Machine-learning estimates, not calculations

Formula	Space group	System	Functional	Result
4H-SiC	-	P on Si's site next to Zn on C's site	ML-estimated HSE06	binding energy (Fermi level at the valence band's top) 0.33 eV
monoclinic hafnia	#14	pair made of a Zr atom occupying a Hf lattice site and the vanadium interstitial	surrogate hybrid DFT (HSE06)	binding energy of the complex for neutral defects (> 0 is attractive) 0.12 eV
CuAu-type InGaAs2	-	Te occupying one As site directly beside one W atom in place of a host In atom, an ordered alloy	surrogate HSE06	binding energy (positive if they attract) (Te_As(+1) + W_In(+1) + 2 e⁻ → Te_As–W_In(0)) -0.05 eV
bixbyite In2O3	-	Ge_In-Ta_In complex	surrogate HSE06	charge-conserving binding energy for Ge_In(+1) + Ta_In(+2) → Ge_In–Ta_In(+3) -0.49 eV
sphalerite ZnTe	-	complex of substitutional arsenic on the tellurium sublattice and a W_Zn substitution	estimated HSE06	energy gain upon As_Te(-1) + W_Zn(+2) → As_Te–W_Zn(+1) 1.07 eV
cuprite Cu2O	-	substitutional Sb on the Cu site in the first coordination shell of Mg substituting for Cu	surrogate HSE06	energy gain upon Mg_Cu(+1) + Sb_Cu(0) → Mg_Cu–Sb_Cu(+1) 0.43 eV
Si-I	-	N_Si-Mn_i pair	surrogate HSE06	binding energy for all-neutral constituents 2.29 eV
C	Fd-3m	complex of a S atom occupying a C site and a Ni atom at an interstitial site	ML-predicted HSE06	binding energy of the complex formed via S_C(-1) + Ni_i(-1) → S_C–Ni_i(-2) 2.51 eV
zinc-blende GaAs	F-43m	Na occupying one Ga site directly beside substitutional S on the As site	ML-estimated HSE06	charge-conserving binding energy for Na_Ga(-1) + S_As(+1) → Na_Ga–S_As(0) 1.05 eV
crystalline InGaZnO4, with Ga and Zn ordered in rows	-	lutetium at a zinc site next to zinc replacing a gallium atom	ML-predicted HSE06	binding energy (positive if they attract) (Lu_Zn(+1) + Zn_Ga(-1) → Lu_Zn–Zn_Ga(0)) 0.43 eV
periclase (MgO)	-	nearest-neighbor pair of Li at a Mg site and In at a Mg site	ML-predicted HSE06	binding energy for In_Mg(+1) + Li_Mg(-1) → In_Mg–Li_Mg(0) 0.46 eV
zinc blende InP	F-43m, #216	antisite phosphorus on the indium sublattice paired with vanadium at an interstitial site	ML-HSE06	binding energy (positive if they attract) (P_In(0) + vanadium_i(0) → P_In–vanadium_i(0)) 1.54 eV